Estimated by a model fitted to DFT

Crystal & Functional & Remark & Result \\
\hline
CuPd(110) bonded to wurtzite-structured GaN(10−10) & ML-predicted r2SCAN+rVV10 & this method failed its lab check & interfacial cleavage energy 2.2 J/m^2 \\
film of Pnma TiSi(001) on R3c LiNbO3(11-20) & ML-predicted r2SCAN+rVV10 & this method failed a lab check: work of separation & work of separation (WoS) 1.4 J/m^2 \\
film of P6_3/mcm Zr5Al3C(10-10) on Pm-3m MgAu(110) & ML-predicted r2SCAN+rVV10 & - & work of separation (WoS) 2.7 J/m^2 \\
film of R-3 ScCl3(0001) on Pnna BiNbO4(010) & ML-predicted r2SCAN+rVV10 & - & work of separation (WoS) 0.2 J/m^2 \\
film of I4/mmm TiAl3(001) on P2_1/m HfTe3(001) & ML-predicted r2SCAN+rVV10 & - & work of separation (WoS) 1.7 J/m^2 \\
film of Fm-3m Pb(100) on P4/nmm LaOF(001) & ML-predicted r2SCAN+rVV10 & this method failed a lab check: work of separation & work of separation (WoS) 0.4 J/m^2 \\
P-3m1 TiTe2(0001) on I4/mcm Co2B(101) & ML-predicted r2SCAN+rVV10 & - & work of separation (WoS) 1.4 J/m^2 \\
Cmcm CaTi2O4(021) on P42/mnm IrO2(101) & ML-predicted r2SCAN+rVV10 & - & work of separation (WoS) 4.5 J/m^2 \\